Estimates for ideal, clean interfaces

[surrogate r2SCAN+rVV10] Hf (0001)/La₂Pd₂O₅ (100) (remark: this method failed a lab check: work of separation): ideal work of separation = 4.7 J/m²
[surrogate r2SCAN+rVV10] Pm-3m LuPd(100) on Pm-3n V3Ge(100): ideal work of separation = 3.4 J/m²
[surrogate r2SCAN+rVV10] I4/mcm CoSn2(110) on I-42m V3S(110): ideal work of separation = 2.3 J/m²
[surrogate r2SCAN+rVV10] BaNbO₃ (100)/CuRhO₂ (10-14) (remark: this method failed a lab check: work of separation): ideal work of separation = 2.7 J/m²
[surrogate r2SCAN+rVV10] LaPd₃ (110)/AlInP₂ (100) [zincblende (110)] (remark: this method failed a lab check: work of separation): ideal work of separation = 2.5 J/m²
[surrogate r2SCAN+rVV10] P21/m HfSe3(001) on P42/nmc HfO2(100): ideal work of separation = 0.7 J/m²
[surrogate r2SCAN+rVV10] TiW (100) [bcc (100)]/Cu (110): ideal work of separation = 3.8 J/m²
[surrogate r2SCAN+rVV10] CoGa (110)/ZrC (100): ideal work of separation = 2.2 J/m²
[surrogate r2SCAN+rVV10] P-6m2 TaN(11-20) on P4/nmm ThOTe(001) (remark: this method failed a lab check: work of separation): ideal work of separation = 1.1 J/m²
[surrogate r2SCAN+rVV10] AuZn (110)/Ba₂BiSbO₆ (11-20) (remark: this method failed a lab check: work of separation): ideal work of separation = 1.1 J/m²
[surrogate r2SCAN+rVV10] Pm-3m LuPd(110) on P63/mmc Mg(10-10): ideal work of separation = 1.7 J/m²
[surrogate r2SCAN+rVV10] LuRh₂ (111)/Ca₄P₂O (001) (remark: this method failed a lab check: work of separation): ideal work of separation = 2.2 J/m²
[surrogate r2SCAN+rVV10] Mo₂B (001)/ThTe (110): ideal work of separation = 2.9 J/m²
[surrogate r2SCAN+rVV10] TiS₃ (001)/ZnGa₂O₄ (110): ideal work of separation = 0.4 J/m²
[surrogate r2SCAN+rVV10] Ba (110) on top of Ti-terminated CaTiO₃ (010) (remark: this method failed a lab check: a work of adhesion's change between two substrates): ideal work of separation = 1.6 J/m²
[surrogate r2SCAN+rVV10] NbB (010)/AuZn (100): ideal work of separation = 4.5 J/m²